According to ML-r2SCAN+D3, amorphous Ge29Sb8S63 (remark: a learned potential made the glass) has an estimated band gap excluding tail states of 2.22 eV.
At the ML-HSE06 level, amorphous Y44Si32Sr24 oxynitride with 8% N (remark: a learned potential made the glass) shows an estimated electronic gap counting tail states of 4.50 eV.
According to ML-HSE06, amorphous Ge43Si19Se38 (remark: a learned potential made the glass) has an estimated band gap excluding tail states of 1.75 eV.
At the ML-HSE06 level, amorphous Sb26Si10Ge12S34Te18 (remark: a learned potential made the glass) shows an estimated band gap excluding tail states of 1.80 eV.
According to ML-HSE06, amorphous silicon magnesium oxynitride (Si0.92Mg0.08O1.444N0.317) (remark: a learned potential made the glass) has an estimated electronic gap counting tail states of 4.91 eV.
According to ML-r2SCAN+D3, amorphous As19Si8Se73 (remark: a learned potential made the glass) has an estimated band gap excluding tail states of 1.75 eV.
According to ML-r2SCAN+D3, a-Te0.56Ge0.44 (remark: a learned potential made the glass) has an estimated band gap excluding tail states of 0.93 eV.
At the ML-HSE06 level, amorphous silicon magnesium oxynitride (Si0.89Mg0.11O1.446N0.296) (remark: a learned potential made the glass) shows an estimated electronic gap counting tail states of 4.89 eV.
According to ML-HSE06, amorphous silicon aluminum strontium oxynitride (Si0.75Al0.23Sr0.02O1.599N0.178) (remark: a learned potential made the glass) has an estimated electronic gap counting tail states of 5.15 eV.
According to ML-r2SCAN, amorphous scandium silicon yttrium oxynitride (Sc0.62Si0.31Y0.07O1.204N0.301) (remark: a learned potential made the glass) has an estimated electronic gap counting tail states of 3.32 eV.
At the ML-HSE06 level, amorphous Ge50S21Te20Se9 (remark: a learned potential made the glass) shows an estimated band gap excluding tail states of 1.60 eV.
According to ML-HSE06, amorphous Si59Sc27Y8Ti6 oxide (remark: a learned potential made the glass) has an estimated electronic gap counting tail states of 5.01 eV.
According to ML-HSE06, a-Ge0.52As0.28Ga0.2 (remark: a learned potential made the glass) has an estimated band gap excluding tail states of 1.71 eV.
At the ML-HSE06 level, amorphous tellurium magnesium scandium oxynitride (Te0.69Mg0.22Sc0.09O1.394N0.227) (remark: a learned potential made the glass) shows an estimated electronic gap counting tail states of 3.26 eV.
At the ML-r2SCAN level, amorphous Si81Ta19 oxynitride with 27% N (remark: a learned potential made the glass) shows an estimated electronic gap counting tail states of 2.47 eV.
According to ML-HSE06, a-Se0.72Ge0.14Si0.14 (remark: a learned potential made the glass) has an estimated band gap excluding tail states of 2.52 eV.
According to ML-r2SCAN+D3, a-Se0.56Ge0.29Ga0.15 (remark: a learned potential made the glass) has an estimated band gap excluding tail states of 1.73 eV.
At the ML-r2SCAN+D3 level, a-Si0.82Ga0.18 (remark: a learned potential made the glass) shows an estimated band gap excluding tail states of 1.74 eV.
At the ML-HSE06 level, a-La0.7Al0.24Si0.06Ox (remark: a learned potential made the glass) shows an estimated electronic gap counting tail states of 5.04 eV.
According to ML-r2SCAN+D3, a-S0.61Y0.23Te0.16 (remark: a learned potential made the glass) has an estimated band gap excluding tail states of 1.70 eV.
According to ML-r2SCAN+D3, a-S0.56Si0.44 (remark: a learned potential made the glass) has an estimated band gap excluding tail states of 2.51 eV.
According to ML-r2SCAN+D3, a-Se0.85Si0.11S0.04 (remark: a learned potential made the glass) has an estimated band gap excluding tail states of 1.78 eV.
At the ML-HSE06 level, amorphous Al54Sc28Sb18 oxynitride with 23% N (remark: a learned potential made the glass) shows an estimated electronic gap counting tail states of 3.62 eV.
According to ML-HSE06, a-Se0.52Sb0.23Si0.17Ge0.08 (remark: a learned potential made the glass) has an estimated band gap excluding tail states of 1.98 eV.